crystal	symmetry	theory	second-order elastic constant C<sub>66</sub> [GPa]
CuGe4BPt16	Imm2	ML-DFT (r2SCAN)	69
As<sub>3</sub>CoPd<sub>6</sub>Y<sub>3</sub>Zn	Cmcm	ML-DFT (r2SCAN)	46
Ag<sub>2</sub>AlZr<sub>2</sub>	C2/m	ML-DFT (r2SCAN)	46
N<sub>8</sub>Pt<sub>2</sub>Sc<sub>5</sub>Zr<sub>5</sub>	Cm	ML-DFT (r2SCAN)	121
AuGeSi	I4mm	ML-DFT (r2SCAN)	34
Co<sub>2</sub>LaMgSi<sub>2</sub>	Pnma	ML-DFT (r2SCAN)	70
Ba2MnSe	Cmcm	ML-r2SCAN+rVV10	15
FeNiPd<sub>14</sub>Sb<sub>2</sub>	P2	ML-DFT (r2SCAN)	64
GaV<sub>4</sub>	Fmmm	ML-DFT (r2SCAN)	85
AgAu<sub>3</sub>Zr<sub>2</sub>	P4/mmm	ML-DFT (r2SCAN)	52
BrEuO<sub>4</sub>Sc<sub>2</sub>	P4/mmm	ML-DFT (r2SCAN)	81
Na<sub>3</sub>O<sub>5</sub>RbW	C2/m	ML-DFT (r2SCAN)	21
MgPdZr<sub>2</sub>	P4mm	ML-DFT (r2SCAN)	40
Ba2GaGeN	P21/m	ML-r2SCAN+rVV10	27
La<sub>6</sub>Mn<sub>5</sub>Ni<sub>9</sub>	P4bm	ML-DFT (r2SCAN)	32
Cu2LaSe2S	C2/m	ML-DFT (r2SCAN)	24